Estimated by a model fitted to DFT

Q: What does ML-HSE06 give for the interstitial Ni atom carrying total charge +3 in rutile TiO2?
A: The activation energy for migration is 1.01 eV.

Task: estimate the surrogate r2SCAN result for P(i) with charge +1 in SiC (3C).
Answer: migration barrier 1.94 eV

Q: What does ML-HSE06 give for the nearest-neighbour configuration of K at an interstitial site and one Ba atom in place of a host Hf atom in monoclinic HfO2 (remark: shallow levels aren't counted)?
A: The +1/-1 level relative to the VBM is 1.39 eV.

Task: estimate the ML-estimated HSE06 result for Cu on Si's site next to interstitial C in alpha-quartz SiO2 (P3221).
Answer: binding energy associated with Cu_Si(-2) + C_i(+1) → Cu_Si–C_i(-1) 4.6 eV

Task: estimate the ML-predicted HSE06 result for F in place of one O atom paired with Si at a Zn site in wurtzite ZnO (P63mc).
Answer: binding energy (positive if they attract) (Fermi level at mid-gap) -1.35 eV

Q: What does ML-predicted HSE06 give for a complex of gallium substituting for zirconium and sodium at a zirconium site in monoclinic ZrO2 (P21/c)?
A: The binding energy (positive if they attract) (Ga_Zr(0) + Na_Zr(-1) → Ga_Zr–Na_Zr(-1)) is 1.17 eV.

Task: estimate the ML-estimated HSE06 result for the Mo_Al-Zn_Al complex in θ-Al2O3 (remark: shallow levels aren't counted).
Answer: ε(-1/-2) referenced to the valence band edge 6.31 eV

Task: estimate the surrogate HSE06 result for F replacing a C atom next to Sn at a C site in diamond (C) (remark: shallow levels aren't counted).
Answer: ε(+2/+1) − E_V 0.65 eV

Task: estimate the surrogate HSE06 result for one H atom in an interstitial position in the first coordination shell of F substituting for N in bulk hexagonal BN.
Answer: binding energy for F_N(0) + H_i(-1) → F_N–H_i(-1) 1.22 eV

Task: estimate the ML-predicted HSE06 result for the first-neighbour pair formed by one C atom in place of a host O atom and the Sn_Si substitutional defect in HfSiO4 (I41/amd).
Answer: defect-pair binding energy for C_O(0) + Sn_Si(0) → C_O–Sn_Si(0) 0.96 eV

Task: estimate the ML-estimated HSE06 result for substitutional Re on the Zr sublattice next to a H_i interstitial in ZrSiO4 (I41/amd).
Answer: complex binding energy, Re_Zr(+3) + H_i(+1) → Re_Zr–H_i(+4) -1 eV

Q: What does ML-estimated HSE06 give for a single Fe interstitial as a nearest neighbour of a single C atom replacing Ga in wurtzite GaN?
A: The binding energy (positive if they attract) (C_Ga(+1) + Fe_i(+1) → C_Ga–Fe_i(+2)) is 0.83 eV.